Surrogate-model predictions (not first-principles results).

According to ML-r²SCAN, TiCuAu4 [P3m1] has an energy of formation of -0.19 eV per atom.
At the ML-r2SCAN+rVV10 level, FeNi2RuTe6 [Pc] shows an energy of formation of -0.18 eV per atom.
At the ML-r2SCAN+rVV10 level, CdPb4Se5 [P3m1] shows an energy of formation of -0.64 eV per atom.
At the ML-r2SCAN+rVV10 level, Zr4TiHg4S10 [P-1] shows an energy of formation of -1.32 eV per atom.
At the ML-r²SCAN level, SrAg5In2 [Immm] shows an energy of formation of -0.15 eV per atom.
According to ML-r²SCAN, SnSiP3 [P4332] has an energy of formation of -0.01 eV per atom.
According to ML-r²SCAN, Sr2TaO4Cl [Pbcm] has an energy of formation of -3.23 eV per atom.
According to ML-r²SCAN, YCu3P2O8F2 [C2/c] has an energy of formation of -2.26 eV per atom.